Estimates, from a fitted model

For each compound: ML-estimated Debye θ [K]; ML-estimated shear modulus [GPa]
Mn3.87Sn0.13 is 409 70
SrPt2Bi2 is 141 18.4
Fe2ErSe2 is 240 31.5
AlCoSe3 is 236 23.9
Co0.99Ni0.01As3 is 413 91
AgAl2 is 317 31.0
TlZnS2 is 203 20.2
K2CdIn is 144 6.6
SeZr is 354 66
Fe4.74Ga7.26Nd is 358 59
LaSnIr is 234 42.6
BaNi5 (P6/mmm) is 320 48.4
Co2HfSi is 406 96
Nb2In0.39Sn0.61C is 387 89
Ge2Pd is 257 35.1
CuGdTm (P-62m) is 188 23.0
LuCd0.95Al0.05Cu4 is 268 46.5
Ti3Al0.21Ga0.79 is 438 57
Mn4Na6W is 214 11.5
BBiSSeO (P4/nmm) is 183 15.3
SrFe2 is 245 25.7
AlGe2Zn is 302 32.8
Be3Bi2 is 233 28.2
Ag10Cu4Nb2O17Te is 255 24.5